Estimated by a model fitted to DFT

[ML-estimated HSE06 hybrid DFT] orthorhombic yttrium(III) fluoride (#62), diffusion of F-site N via F vacancies, -1 charge state: migration barrier = 0.86 eV
[ML-r2SCAN meta-GGA] zinc monoselenide (ZnSe), diffusion of Zn-site Hf via Zn vacancies, -1 charge state: migration barrier = 1.57 eV
[estimated r2SCAN meta-GGA] aluminium nitride (AlN), diffusion of Al-site Fe via Al vacancies, -4 charge state: migration barrier = 2.28 eV
[surrogate HSE06 hybrid DFT] SiC (P63mc), S migration by the vacancy mechanism, 4H, on C's site, paired with a vacancy of C, charge +1: migration barrier = 3.93 eV
[ML-predicted r2SCAN meta-GGA] zircon-type ZrSiO₄ (#141), migration of the Zn interstitial, neutral: migration barrier = 0.33 eV
[estimated HSE06 hybrid DFT] monoclinic zirconium(IV) oxide (#14), migration of the W interstitial, +3 charge state: migration barrier = 2.66 eV
[ML-estimated HSE06 hybrid DFT] zinc monoxide (ZnO), diffusion of O-site Te via O vacancies, +1 charge state: migration barrier = 2.55 eV
[ML-predicted r2SCAN meta-GGA] orthorhombic nickel monosilicide (#62), diffusion of Si-site Ti via Si vacancies: migration barrier = 1.65 eV
[ML-estimated r2SCAN meta-GGA] rock-salt tantalum(IV) carbide (#225), diffusion of C-site Zr via C vacancies: migration barrier = 4.01 eV
[ML-r2SCAN meta-GGA] wurtzite beryllium monoxide (#186), migration of the As interstitial, -1 charge state: migration barrier = 1.42 eV
[ML-predicted r2SCAN meta-GGA] corundum aluminum(III) oxide (#167), migration of the Te interstitial, +2 charge state: migration barrier = 2.39 eV
[ML-predicted r2SCAN meta-GGA] Si (Fd-3m), Cr migration by the interstitial mechanism, diamond-cubic, charge +2: migration barrier = 0.92 eV
[ML-predicted r2SCAN meta-GGA] AlAs (F-43m), S migration by the interstitial mechanism, zinc-blende, charge -2: migration barrier = 1.25 eV
[ML-predicted HSE06 hybrid DFT] SiO2 (P3221), P migration by the interstitial mechanism, α-quartz, charge +5: migration barrier = 1.92 eV
[ML-estimated r2SCAN meta-GGA] rutile tin(IV) oxide (#136), migration of the W interstitial, +2 charge state: migration barrier = 1.37 eV
[ML-predicted HSE06 hybrid DFT] cuprite red copper oxide (#224), migration of the F interstitial, +1 charge state: migration barrier = 1.59 eV
[surrogate r2SCAN meta-GGA] GaP (F-43m), O migration by the vacancy mechanism, zinc-blende, on P's site, paired with a vacancy of P, charge +2: migration barrier = 2.72 eV
[ML-estimated r2SCAN meta-GGA] Y3Al5O12 (Ia-3d), C migration by the interstitial mechanism, garnet, charge +4: migration barrier = 1.44 eV
[estimated HSE06 hybrid DFT] indium monophosphide (InP), migration of the Ti interstitial, +1 charge state: migration barrier = 1.32 eV
[ML-predicted r2SCAN meta-GGA] GeO2 (P3121), W migration by the interstitial mechanism, α-quartz, charge +3: migration barrier = 1.41 eV
[ML-estimated r2SCAN meta-GGA] germanium (Ge), migration of the Ga interstitial, neutral: migration barrier = 0.84 eV
[ML-estimated r2SCAN meta-GGA] fluorite-type calcium difluoride (#225), migration of the Sb interstitial, +5 charge state: migration barrier = 2.91 eV
[ML-estimated r2SCAN meta-GGA] nickel (Ni), diffusion of Ni-site Pt via Ni vacancies: migration barrier = 1.42 eV
[ML-r2SCAN meta-GGA] bixbyite yttrium sesquioxide (#206), diffusion of Y-site B via Y vacancies, -3 charge state: migration barrier = 2.29 eV
[ML-predicted r2SCAN meta-GGA] tetragonal tin(II) oxide (#129), migration of the Sb interstitial, +1 charge state: migration barrier = 0.74 eV
[ML-predicted HSE06 hybrid DFT] bixbyite diindium trioxide (#206), migration of the W interstitial, +6 charge state: migration barrier = 1.78 eV
[estimated r2SCAN meta-GGA] ZrN (Fm-3m), Zn migration by the vacancy mechanism, rock-salt, on N's site, paired with a vacancy of N: migration barrier = 3.6 eV
[surrogate r2SCAN meta-GGA] rhombohedral yttrium oxide fluoride (#166), diffusion of Y-site Ti via Y vacancies, -2 charge state: migration barrier = 3.05 eV
[surrogate r2SCAN meta-GGA] rutile titanium(IV) oxide (#136), diffusion of Ti-site Be via Ti vacancies, -6 charge state: migration barrier = 1.42 eV
[ML-predicted r2SCAN meta-GGA] bulk 2H-tungsten(IV) sulfide (#194), migration of the Br interstitial, -1 charge state: migration barrier = 0.97 eV
[ML-r2SCAN meta-GGA] orthorhombic disilicon dinitride oxide (#36), migration of the Cu interstitial, +2 charge state: migration barrier = 0.39 eV
[ML-estimated r2SCAN meta-GGA] hexagonal lanthanum sesquioxide (#164), migration of the Si interstitial, +2 charge state: migration barrier = 1.43 eV